Machine-learning estimates (not simulated directly):

ML-r2SCAN+rVV10 run on W(110)/Sr-ended cubic perovskite-type SrVO3(001) stack (remark: this method failed a lab check) finished: Wad (capped at 2γ_metal) = 1.33 J/m^2
ML-r2SCAN+rVV10 run on Pb(001)/fluorite-type CeO2(111) stack (remark: this method failed a lab check) finished: Wad (capped at 2γ_metal) = 0.59 J/m^2
ML-r2SCAN+rVV10 run on Hf(0001)/litharge-type PbO(001) stack (remark: this method failed a lab check) finished: Wad (capped at 2γ_metal) = 0.93 J/m^2
ML-r2SCAN+rVV10 run on NiAl(110)/shcherbinaite-type V2O5(001) stack (remark: this method failed a lab check) finished: Wad (capped at 2γ_metal) = 1.25 J/m^2
ML-r2SCAN+rVV10 run on Al(111)/rock salt-type HfC(001) stack (remark: this method failed a lab check) finished: Wad (capped at 2γ_metal) = 2.05 J/m^2
ML-r2SCAN+rVV10 run on Cr(110) on Sn-ended Zr2SnC(0001) (211 MAX structure) (remark: this method failed a lab check) finished: Wad (capped at 2γ_metal) = 3.20 J/m^2
ML-r2SCAN+rVV10 run on Au(111)/C49-type ZrSi2(001) stack (remark: this method failed a lab check) finished: Wad (capped at 2γ_metal) = 2.42 J/m^2
ML-r2SCAN+rVV10 run on Pd(111) on Ta2Si(101) (CuAl2 structure) (remark: this method failed a lab check) finished: Wad (capped at 2γ_metal) = 3.65 J/m^2
ML-r2SCAN+rVV10 run on Pt(001)/MnP-type NiGe(111) stack (remark: this method failed a lab check) finished: Wad (capped at 2γ_metal) = 3.70 J/m^2
ML-r2SCAN+rVV10 run on TiN(001) on RuSi(110) (caesium chloride structure) (remark: this method failed a lab check) finished: Wad (capped at 2γ_metal) = 1.77 J/m^2
ML-r2SCAN+rVV10 run on Au(001)/rock salt-type SrO(110) stack (remark: this method failed a lab check) finished: Wad (capped at 2γ_metal) = 1.30 J/m^2
ML-r2SCAN+rVV10 run on NiAl(110)/rock salt-type ZrN(110) stack (remark: this method failed a lab check) finished: Wad (capped at 2γ_metal) = 2.92 J/m^2
ML-r2SCAN+rVV10 run on Bi(0001)/La-ended X1 oxyorthosilicate-type La2SiO5(010) stack (remark: this method failed a lab check) finished: Wad (capped at 2γ_metal) = 0.370 J/m^2
ML-r2SCAN+rVV10 run on Mg(0001)/B-ended rhenium diboride-type ReB2(0001) stack (remark: this method failed a lab check) finished: Wad (capped at 2γ_metal) = 1.36 J/m^2
ML-r2SCAN+rVV10 run on Co(0001)/HfO2(101) (tetragonal zirconia type) stack (remark: this method failed a lab check) finished: Wad (capped at 2γ_metal) = 1.32 J/m^2
ML-r2SCAN+rVV10 run on NiAl(110)/rutile-type SnO2(110) stack (remark: this method failed a lab check) finished: Wad (capped at 2γ_metal) = 1.78 J/m^2
ML-r2SCAN+rVV10 run on Ni(111) on SrF2(111) (fluorite structure) (remark: this method failed a lab check) finished: Wad (capped at 2γ_metal) = 0.55 J/m^2
ML-r2SCAN+rVV10 run on Pd(001)/V-ended aluminium diboride-type VB2(0001) stack (remark: this method failed a lab check) finished: Wad (capped at 2γ_metal) = 4.13 J/m^2
ML-r2SCAN+rVV10 run on Al(111)/ZrO2(001) (baddeleyite type) stack (remark: this method failed a lab check) finished: Wad (capped at 2γ_metal) = 1.32 J/m^2
ML-r2SCAN+rVV10 run on Sr(111)/rock salt-type VN(001) stack (remark: this method failed a lab check) finished: Wad (capped at 2γ_metal) = 0.87 J/m^2
ML-r2SCAN+rVV10 run on Ag(111)/GeO2(101) (rutile type) stack (remark: this method failed a lab check) finished: Wad (capped at 2γ_metal) = 1.05 J/m^2
ML-r2SCAN+rVV10 run on Rh(001)/β-NaFeO2-type LiGaO2(100) stack (remark: this method failed a lab check) finished: Wad (capped at 2γ_metal) = 2.21 J/m^2
ML-r2SCAN+rVV10 run on NiAl(110)/MnP-type NiGe(011) stack (remark: this method failed a lab check) finished: Wad (capped at 2γ_metal) = 2.32 J/m^2
ML-r2SCAN+rVV10 run on Co(0001) on KBr(110) (rock salt structure) (remark: this method failed a lab check) finished: Wad (capped at 2γ_metal) = 0.52 J/m^2